Co2Pd3 (I4/mmm) | ML-r2SCAN | enthalpy of formation 0.0 eV/atom
LiMg2ZnInO5 (Cm) | ML-r2SCAN | enthalpy of formation -2.3 eV/atom
Tl4SrTeS2 (I4/mcm) | ML-r2SCAN+rVV10 | enthalpy of formation -0.8 eV/atom
ordered Cs2MnBi2Se2.5S2.5 (P31m) | ML-r2SCAN+rVV10 | enthalpy of formation -0.9 eV/atom
ordered Sr5.5Ca10.5Al11CuGe9 (P1) | ML-r2SCAN | enthalpy of formation -0.5 eV/atom
nickel titanium tin oxide (NiTi8Sn15O32) (Cm) | ML-r2SCANh | enthalpy of formation -2.1 eV/atom
Ti26Ga2Te7As22 (R3m) | ML-r2SCAN | enthalpy of formation -0.9 eV/atom
Y6Zr3Sc2Rh6Au (P2) | ML-r2SCAN | enthalpy of formation -0.7 eV/atom